Surrogate-model predictions for real and hypothetical materials.

When the In₀.₀₆₂₅Ga₀.₉₃₇₅As₀.₈₇₅P₀.₁₂₅–Al₀.₃₇₅Ga₀.₆₂₅As₀.₈₁₂₅P₀.₁₈₇₅ heterointerface on a (001) GaAs substrate is calculated with ML-HSE06 + SOC (remark: this method failed a lab check), the conduction band offset of Al₀.₃₇₅Ga₀.₆₂₅As₀.₈₁₂₅P₀.₁₈₇₅ with respect to In₀.₀₆₂₅Ga₀.₉₃₇₅As₀.₈₇₅P₀.₁₂₅ is 0.34 eV.
When Ti₂CuB₂ (space group No. 65) is calculated with ML-r2SCAN, the room-temperature resistivity is 18.6 μΩ·cm.
We ran ML-r2SCAN on a (112̄0)-oriented surface of Sc₄PdPt₂ (space group No. 166) and found that its specific surface energy is 1.31 J/m2.
When the hexagonal Ta₂AlC(0001)/trirutile MgSb₂O₆(101) contact is calculated with ML-r2SCAN+rVV10 with HSE06 band edges (remark: this method failed a lab check), the Schottky barrier Φn is -0.11 eV.
We ran ML-r2SCAN+rVV10 on MgCdIn₂Ag₂S₆ (space group No. 8) (at 300 K) and found that its isotopically pure κph is 1.03 W/mK.
When Cu₂MgGeTeSe₃ (space group No. 4) is calculated with ML-HSE06 with spin-orbit coupling where it matters, averaged at 300 K, over all directions, the HSE06 mean hole effective mass mh* is 0.66 m_e.
When a cubic MgTe₂(110)/rhombohedral RbYS₂(101̄4) stack, lattice match 2 is calculated with ML-r2SCAN+rVV10 with HSE06 band edges, the valence band offset of MgTe₂ with respect to RbYS₂ is 0.90 eV.
When the (01-12) surface of Th8CoAs6Au (space group P-3m1) is calculated with ML-r2SCAN, the ΔE_CO* (r2SCAN) is -2.02 eV.
When crystalline Hf₃PtC₄ on an amorphous HfO₂ substrate is calculated with ML-r2SCAN (remark: a learned potential made the glass; this method failed a lab check), the metal gate effective work function is 4.37 eV.
We ran ML-r2SCAN on RhSb on an AlSb(001) substrate and found that its specific interfacial energy is 0.39 J/m2.
When a (101̄1)-oriented surface of Y₃Th₆N₈ (space group No. 164) is calculated with ML-RPBE, the hydrogen adsorption energy calculated with the RPBE functional is -0.93 eV.
When an Au dopant on a B site (Au_B) in silver orthoborate (Ag₃BO₃) (space group No. 167) is calculated with ML-r2SCAN with HSE06 band edges (remark: further charges may be stable), the E(0/−) - E_VBM is 1.51 eV.
When the amorphous Tb₀.₈Hf₀.₂O₂–GaN interface is calculated with ML-r2SCAN with hybrid band edges (remark: a learned potential made the glass; this method failed a lab check; 4f levels left out), the conduction band offset of Tb₀.₈Hf₀.₂O₂ with respect to GaN is 1.64 eV.
When Sr₄Cu₄P₂O₁₃ (space group No. 9) is calculated with ML-HSE06, the predicted VBM–CBM gap is 3.42 eV.
When OsBe₂ (space group No. 139) is calculated with ML-r2SCAN, the formation energy is -0.16 eV atom⁻¹.
When a trigonal CaMg₂Sb₂(101̄1)/cubic GaP(100) junction is calculated with ML-r2SCAN+rVV10 (remark: this method failed a lab check), the work of separation W_sep is 0.86 J/m2.
When Y₂Mn₃V₆Pd₂₁ (space group No. 148) is calculated with ML-r2SCAN, the predicted VBM–CBM gap is 0.00 eV.
When Ca4La6O12(SO4) (space group I-4) is calculated with ML-r2SCAN, the electronic contribution to the dielectric constant is 3.83.
When amorphous Sn73Hf27 oxide is calculated with ML-r2SCAN+rVV10 (remark: a learned potential made the glass), the mass density ρm is 7.32 g/cm^3.
When amorphous AlN on Ge is calculated with ML-r2SCAN with hybrid band edges (remark: a learned potential made the glass; this method failed a lab check), the conduction band offset of AlN with respect to Ge is 1.60 eV.
We ran ML-DD-RSH-CAM on Li on Se's site in Fr2VSeS2 (space group C2/m) (remark: further charges may be stable) and found that its E(0/−) - E_VBM is 2.74 eV.
When Sr–Ta–O glass (45.8 at.% Sr, 2.4 at.% Ta and 51.8 at.% O) is calculated with ML-r2SCAN+rVV10 (remark: a learned potential made the glass), the mass density ρm is 4.61 g/cm^3.
When Ag₂CuTaS₄ (space group No. 111) is calculated with ML-r2SCAN, the K0 is 28.0 GPa.
When amorphous Hf85Al8Nb7 oxide is calculated with ML-r2SCAN (remark: a learned potential made the glass), the static relative permittivity εr is 18.9.